To the reader: each result here is what a machine-learned model estimates the named functional would give, not a calculation or measurement. Some random noise has been added.

Method: surrogate HSE06; property: neutral binding energy (referenced to the two isolated neutral defects, positive if pairing is favoured); structure: the Cd-on-Al substitution and the S_O substitutional defect on neighbouring sites in θ-Al2O3; value: about 0.7 eV.
Within the surrogate HSE06 approximation, the pair binding energy (neutral charge states, negative if unbound) for Ba on the In sublattice paired with Re at a site normally held by In at nearest-neighbour distance in InP (F-43m) takes the value about 0.8 eV.
For a single Al atom replacing Sn and Mo at an interstitial site side by side in SnO2 (P42/mnm) (remark: all defects neutral), the surrogate HSE06 binding energy is 4.3 eV.
For the neutral-pair binding energy of a complex of an added Ag atom on top of the layer and Be substituting for Mo at nearest-neighbour separation in monolayer MoSe2, surrogate HSE06 yields about 2.05 eV.
For the 1NN complex of Re at a site normally held by B with a single Mn interstitial in bulk hexagonal BN, we find the surrogate HSE06 association energy (energy released on pairing, with all species neutral) to be 1.69 eV.
In surrogate HSE06, the association energy (energy released on pairing, with all species neutral) associated with the Cl_P substitutional defect as a nearest neighbour of Sb on the P sublattice in zinc-blende InP is 0.33 eV.
Q: What is the surrogate HSE06 pair binding strength (energy by which the neutral pair lies below its separate neutral constituents) for the first-neighbour pair formed by a single Re atom replacing Ce and the Sr_Ce substitutional defect in CeO2? A: 1.3 eV.
Within surrogate HSE06, the neutral binding energy (referenced to the two isolated neutral defects, positive if pairing is favoured) for the F interstitial as a nearest neighbour of the B interstitial in hafnon, HfSiO4 comes to 6.7 eV.
Method: surrogate HSE06; property: binding energy; structure: one Nb atom in an interstitial position next to the Bi-on-Zn substitution in wurtzite ZnO (remark: all defects neutral); value: 1.0 eV.
Density functional theory with surrogate HSE06 puts the neutral binding energy (referenced to the two isolated neutral defects, positive if pairing is favoured) for the Pt interstitial in the first coordination shell of substitutional Br on the N site in cubic BN at 1.6 eV.
For the defect-pair binding energy for the 1NN complex of Pt at a site normally held by Sn with an interstitial H atom in rutile SnO2 (remark: all defects neutral), the surrogate HSE06 value is 2.04 eV.
The surrogate HSE06 prediction for the neutral complex binding energy of a complex of Ag at a site normally held by In and the V_Ga defect at nearest-neighbour separation in crystalline InGaZnO4, with Ga and Zn ordered in rows is 0.7 eV.
For the defect-defect binding energy for C on the O sublattice immediately neighbouring the Cu_i defect in SnO2 (P42/mnm) (remark: all defects neutral), the surrogate HSE06 value is 2.40 eV.
The short answer is that the surrogate HSE06 pair binding energy (energy of the isolated neutral defects minus that of the neutral pair) for the nearest-neighbour configuration of P substituting for Te and an extra Zn atom between lattice sites in zinc-blende CdTe is about 1.7 eV.
Surrogate HSE06 neutral-pair binding energy (positive when the pair is more stable than its separate neutral parts) for P substituting for Al paired with one Bi atom in place of a host O atom at nearest-neighbour distance in rhombohedral LaAlO3: 4.16 eV.
As for the Sc_Si substitutional defect and the O vacancy in adjacent positions in the hafnon, HfSiO4 lattice, the defect-pair binding energy (all species neutral, positive for attraction) with surrogate HSE06 comes out at about 4.5 eV.
